Machine-learning estimates for possibly hypothetical materials

Y2ZnSb (space group #141) by ML-r2SCAN+rVV10 => reflectance (450 nm) 39.2 %
Pd5BiSc (space group #123) by ML-DFT-r2SCAN => reflectance (450 nm) 57.9 %